Neural-network predictions for materials that may not exist (not first-principles results):

Calculations on a neutral v_Ru center in monoclinic Li₄RuPd (C2/m) (Ru-rich) with ML-r2SCAN yield an unrelaxed defect formation energy of 1.45 eV.
With ML-r2SCAN, we obtain for a neutral Ge vacancy in Ti2GeSi (P21/m) (Ge-rich) an unrelaxed defect formation energy of 2.67 eV.
Calculations on a neutral Mg vacancy in MgO (P63mc) (Mg-rich) with ML-r2SCAN+rVV10 yield an unrelaxed defect formation energy of 10.1 eV.
With ML-r2SCAN+rVV10, we obtain for a neutral v_Ti center in hexagonal La₃TiBi₅ (P6₃/mcm) (Ti-rich) an unrelaxed defect formation energy of 1.83 eV.
With ML-r2SCAN, we obtain for a neutral v_Zn center in hexagonal Sc₂Zn₃Co₁₀Pt₉ (P6₃mc) (Zn-rich) an unrelaxed defect formation energy of 1.89 eV.
Calculations on a neutral Va_Se center in trigonal BaVSe₄ (P31c) (Se-rich) with ML-r2SCAN yield an unrelaxed defect formation energy of 1.09 eV.
Calculations on a neutral v_Ag center in tetragonal ScAg₂ (I4/mmm) (Ag-rich) with ML-r2SCAN yield an unrelaxed defect formation energy of 1.40 eV.
Calculations on a neutral v_Cu center in orthorhombic Cu₃PTe₄ (Pmn2₁) (Cu-rich) with ML-r2SCAN yield an unrelaxed defect formation energy of 0.393 eV.
Calculations on a neutral Sn vacancy in HfSnS3 (P21/m) (Sn-rich) with ML-r2SCAN yield an unrelaxed defect formation energy of 2.01 eV.
With ML-r2SCAN, we obtain for a neutral Ca vacancy in Ca2AlSn2 (C2/m) (Ca-rich) an unrelaxed defect formation energy of 2.13 eV.
With ML-r2SCAN, we obtain for a neutral Ti vacancy in CaTi(PO4)2 (C2/c) (Ti-rich) an unrelaxed defect formation energy of 17.7 eV.
Calculations on a neutral O vacancy in Mg4HgO5 (R3m) (O-rich) with ML-r2SCAN yield an unrelaxed defect formation energy of 3.78 eV.
With ML-r2SCAN, we obtain for a neutral v_Rh center in cubic Mg₃Rh₄Sn₁₃ (Pm3̄n) (Rh-rich) an unrelaxed defect formation energy of 2.58 eV.
Calculations on a neutral v_I center in tetragonal SrHI (P4/nmm) (I-rich) with ML-r2SCAN+rVV10 yield an unrelaxed defect formation energy of 3.81 eV.
With ML-r2SCAN, we obtain for a neutral v_O center in cubic In₂Ru₂O₇ (Fd3̄m) (O-rich) an unrelaxed defect formation energy of 3.62 eV.
Calculations on a neutral Va_V center in cubic V₂TiSi (Fm3̄m) (V-rich) with ML-r2SCAN yield an unrelaxed defect formation energy of 1.78 eV.